Surrogate-model predictions

ML-predicted r²SCAN+rVV10 gives MoSi2 (001) [I4/mmm] with a Ta4N5 (001) [I4/m] overlayer a work of separation of 2.28 J m-2.
ML-predicted r²SCAN+rVV10 predicts that F-43m ZnS(111)A on R-3 SbI3(0001) has a work of separation of 0.29 J m-2.
ML-predicted r²SCAN+rVV10 gives I4/mcm Ni2B(110) on I41/a ZrGeO4(001) (remark: this method failed a lab check: work of separation) a work of separation of 1.51 J m-2.
ML-predicted r²SCAN+rVV10 predicts that BaO2H2 (001) [P2_1/c] with a CdSe (11-20) [P6_3mc] overlayer has a work of separation of 0.66 J m-2.